Machine-learning estimates, not calculations

estimated r2SCAN+rVV10 gives orthorhombic ZrTe5(010) covered by 1T-PdTe2(0001) an interface separation energy of 0.3 J m⁻².
estimated r2SCAN+rVV10 gives orthorhombic NiGe(101) covered by orthorhombic VB(111) an interface separation energy of 3.8 J m⁻².
estimated r2SCAN+rVV10 predicts that the AlN(10−10)/V(110) interface (remark: this method failed its lab check) has a work of interfacial separation per unit area of 3.1 J m⁻².
estimated r2SCAN+rVV10 gives cubic Cs2TeBr6(111) covered by β-Mo2N(100) (remark: this method failed a lab check: work of separation) an interface separation energy of 0.9 J m⁻².